# Estimates from a network trained on simulations (not simulated directly)

According to ML-r²SCAN with HSE06 band edges, an ErGa$_{3}$/silicon(001) Schottky contact (remark: this method failed a lab check; 4f levels left out) has an electron Schottky barrier of 0.2 eV. According to ML-r²SCAN with HSE06 band edges, a ZrRuSi/6H-SiC(000-1) Schottky contact (remark: this method failed a lab check) has an electron Schottky barrier of 1.1 eV. At the ML-r²SCAN with HSE06 band edges level, a dimolybdenum carbide/diamond(001) Schottky contact (remark: this method failed a lab check) shows an electron Schottky barrier of 4.1 eV. At the ML-r²SCAN with HSE06 band edges level, a ScIn$_{3}$/germanium(110) Schottky contact (remark: this method failed a lab check) shows an electron Schottky barrier of 0.4 eV. According to ML-r²SCAN with HSE06 band edges, a TiPt$_{3}$/β-Ga$_{2}$O$_{3}$(010) Schottky contact (remark: this method failed a lab check) has an electron Schottky barrier of 0.5 eV. According to ML-r²SCAN with HSE06 band edges, Hf5Si3 on O-terminated diamond(111) (remark: this method failed a lab check) has an electron Schottky barrier of 3.1 eV. According to ML-r²SCAN with HSE06 band edges, an YCu$_{2}$/F-terminated diamond(110) Schottky contact (remark: this method failed a lab check) has an electron Schottky barrier of 0.6 eV. According to ML-r²SCAN with HSE06 band edges, HfRh3 on diamond(111) (remark: this method failed a lab check) has an electron Schottky barrier of 4.2 eV. At the ML-r²SCAN with HSE06 band edges level, a TiPt$_{8}$/gallium arsenide (001) Schottky contact (remark: this method failed a lab check) shows an electron Schottky barrier of 0.7 eV. According to ML-r²SCAN with HSE06 band edges, a PdCu/boron arsenide (001) Schottky contact (remark: this method failed a lab check) has an electron Schottky barrier of 1.4 eV. According to ML-r²SCAN with HSE06 band edges, an YCu$_{2}$/silicon(110) Schottky contact, with interfacial Se (remark: this method failed a lab check) has an electron Schottky barrier of 0.4 eV. According to ML-r²SCAN with HSE06 band edges, a VNi$_{3}$/InAlAs$_{2}$(001) Schottky contact (remark: this method failed a lab check) has an electron Schottky barrier of 0.6 eV. At the ML-r²SCAN with HSE06 band edges level, a RhPb$_{2}$/zinc oxide (0001) Schottky contact (remark: this method failed a lab check) shows an electron Schottky barrier of -0.5 eV. At the ML-r²SCAN with HSE06 band edges level, RhO2 on BP(001) (remark: this method failed a lab check) shows an electron Schottky barrier of 1.3 eV. At the ML-r²SCAN with HSE06 band edges level, a cobalt aluminide/6H-SiC(0001) Schottky contact (remark: this method failed a lab check) shows an electron Schottky barrier of 1.1 eV. At the ML-r²SCAN with HSE06 band edges level, a ditantalum silicide/gallium arsenide (110) Schottky contact (remark: this method failed a lab check) shows an electron Schottky barrier of 0.5 eV. According to ML-r²SCAN with HSE06 band edges, W2B on AlGaN2(10-10) (remark: this method failed a lab check) has an electron Schottky barrier of 1.6 eV. At the ML-r²SCAN with HSE06 band edges level, a Ti$_{5}$Ge$_{3}$/gallium antimonide (001) Schottky contact (remark: this method failed a lab check) shows an electron Schottky barrier of 0.5 eV. According to ML-r²SCAN with HSE06 band edges, YAs on AlN(10-10) (remark: this method failed a lab check) has an electron Schottky barrier of 2.6 eV. At the ML-r²SCAN with HSE06 band edges level, a ScNiGa$_{2}$/zinc selenide (001) Schottky contact (remark: this method failed a lab check) shows an electron Schottky barrier of 0.7 eV. At the ML-r²SCAN with HSE06 band edges level, a Pt$_{7}$Cu/germanium(111) Schottky contact (remark: this method failed a lab check) shows an electron Schottky barrier of 0.7 eV. According to ML-r²SCAN with HSE06 band edges, TiAl3 on AlGaSb2(001) (remark: this method failed a lab check) has an electron Schottky barrier of 0.4 eV. According to ML-r²SCAN with HSE06 band edges, a Mo$_{3}$Ge/boron phosphide (001) Schottky contact (remark: this method failed a lab check) has an electron Schottky barrier of 1.2 eV. According to ML-r²SCAN with HSE06 band edges, a rhenium diboride/indium phosphide (110) Schottky contact (remark: this method failed a lab check) has an electron Schottky barrier of 0.1 eV.